Machine-learning estimates, not calculations

Calculations on V_{Si}-mediated Fe_{Si} diffusion in SiC [F-43m] (3C, 2+ charge state) with ML-predicted HSE06 yield a migration barrier of 6.51 eV.
With ML-predicted r²SCAN, we obtain for Zr_{i} migration in Si2N2O [Cmc2_1] (orthorhombic, 4+ charge state) a migration barrier of 1.51 eV.